Estimates for ideal, clean interfaces

Im-3m Mo (100) on a P21/c Ag2SiS3 (001) substrate by ML-estimated r²SCAN+rVV10 (remark: this method failed a lab check: work of separation) → work of separation per unit area 2.44 J m⁻²
Ccce AuSn4 (001) on a P42/mnm TiO2 (101) substrate by ML-estimated r²SCAN+rVV10 (remark: this method failed a lab check: work of separation) → work of separation per unit area 0.58 J m⁻²
P-3m1 Ti2O (0001) on a Cmcm HfSi2 (010) substrate by ML-estimated r²SCAN+rVV10 → work of separation per unit area 5.09 J m⁻²
Pm-3n Nb3Te (110) on a P-6m2 NbN (10-10) substrate by ML-estimated r²SCAN+rVV10 → work of separation per unit area 3.71 J m⁻²
P63/mmc Co(0001) on P42/mnm MgF2(110) by ML-estimated r²SCAN+rVV10 (remark: this method failed a lab check: work of separation) → work of separation per unit area 0.6 J m⁻²
Pm-3m ScAl3 (111) on a P-3m1 BaMg2Bi2 (0001) substrate by ML-estimated r²SCAN+rVV10 (remark: this method failed a lab check: work of separation) → work of separation per unit area 1.11 J m⁻²
I-42d ZnSnAs2 (100) on a F-43m AlAs (110) substrate by ML-estimated r²SCAN+rVV10 → work of separation per unit area 1.07 J m⁻²
Pm-3m FeNi3 (110) on a Pm-3m KMgF3 (110) substrate by ML-estimated r²SCAN+rVV10 (remark: this method failed a lab check: work of separation) → work of separation per unit area 0.66 J m⁻²
P4/mmm PdHg(110) on P42/mnm FeGa3(111) by ML-estimated r²SCAN+rVV10 (remark: this method failed a lab check: work of separation) → work of separation per unit area 2.23 J m⁻²
P63/mmc MnAs(10-10) on P4mm PbTiO3(210) by ML-estimated r²SCAN+rVV10 (remark: this method failed a lab check: work of separation) → work of separation per unit area 0.97 J m⁻²
I4/mmm Sr3Ti2O7 (001) on a P-3m1 ZrSe2 (0001) substrate by ML-estimated r²SCAN+rVV10 → work of separation per unit area 0.45 J m⁻²
I-4 Ni3P (110) on an I-42d ZnSnSb2 (110) substrate by ML-estimated r²SCAN+rVV10 (remark: this method failed a lab check: work of separation) → work of separation per unit area 1.47 J m⁻²